# Values estimated by a neural network (not calculations)

Task: estimate the ML-r2SCAN+rVV10 with HSE06 band edges result for ZrSiS/WS2 monolayer (remark: this method failed a lab check).
Answer: electron barrier height 1.09 eV

Q: What does ML-r2SCAN+U give for Ru4ZnLi3F20 (P4_2/n)?
A: The m_h* is 30.2 m0.

Q: What does ML-HSE06 give for strontium at the silver position in AgYSe2 (P2_12_12_1) (remark: further charges may be stable)?
A: The trap level E_t − E_v (+/0) is 2.02 eV.

Task: estimate the ML-r2SCAN result for Au3Ti4Mg2Er2C4 (Cm).
Answer: bare plasma frequency ω_pl 2.64 eV

Q: What does ML-HSE06 with spin–orbit coupling give for the ZnS1−xTex (x = 0.5625)–GaP heterointerface (substrate: GaP(001)) (remark: this method failed a lab check)?
A: The electron barrier from the first layer into the second layer is 0.05 eV.

Task: estimate the ML-r2SCAN result for glassy Ti0.52Hf0.29Al0.19O1.905 (remark: a learned potential made the glass).
Answer: ε_s 21.3

Q: What does an ML model of a dielectric-dependent hybrid with spin–orbit coupling give for the NaSbO3–KNbxSb1−xO3 (x = 0.5) heterointerface (substrate: Sr0.5Pb0.5Ti0.75Ge0.25O3(001)) (remark: this method failed a lab check)?
A: The hole barrier from the first layer into the second layer is -0.33 eV.

Task: estimate the ML-HSE06 with spin–orbit coupling result for the ZnO–Mg0.125Cd0.0625Zn0.8125O heterointerface (substrate: GaN(0001)) (remark: this method failed a lab check).
Answer: hole barrier from the first layer into the second layer 0.07 eV

Task: estimate the ML-r2SCAN result for W2Ru4Os5Cu9Ca3 (Pbcm).
Answer: compression modulus 169 GPa

Task: estimate the ML-r2SCAN+rVV10 result for glassy Hf0.39Al0.25Ba0.24Sc0.12O1.575 (remark: a learned potential made the glass).
Answer: Young modulus 94 GPa

Q: What does ML-r2SCAN+rVV10 give for Al(110)/SnSe2 monolayer?
A: The ideal work of separation (unrelaxed) is 5.99 J/m².

Q: What does ML-r2SCAN+rVV10 give for a pair of Co_Si and Si_Co antisite defects in CoSrSi (P4/nmm) (charge: 0)?
A: The energy required to interchange two atoms on nearby lattice sites is 3.37 eV.

Q: What does ML-r2SCAN+rVV10 give for Ru(0001) on wolframite-structured MgWO4(010) (remark: this method failed a lab check)?
A: The ideal work of separation is 1.03 J/m².

Q: What does ML-r2SCAN with HSE06 band edges give for α-Ga2O3(0001) with a Ti3Pt overlayer (remark: this method failed a lab check)?
A: The electron barrier height is -0.04 eV.

Task: estimate the ML-r2SCAN result for a pair of Ba_Pr and Pr_Ba antisite defects in PdPr2BaO5 (P4/mbm) (charge: 0).
Answer: energy required to interchange two atoms on nearby lattice sites 1.81 eV

Q: What does ML-r2SCAN give for Sc3Al16B8Mo9 (P-43m)?
A: The predicted energy gap is 0.00 eV.